Values estimated by a neural network for real and hypothetical materials:

ML-r²SCAN+rVV10 with HSE06 band edges predicts that monolayer antimonene/CuZn(110) (remark: this method failed a lab check) has an n-SBH of 0.6 eV.
ML-r²SCAN+rVV10 with HSE06 band edges predicts that rhombohedral Bi₂Se₃(0001) deposited on TiO₂(101) (I4₁/amd) has a valence band offset Ev(Bi₂Se₃) − Ev(TiO₂) of 2.5 eV.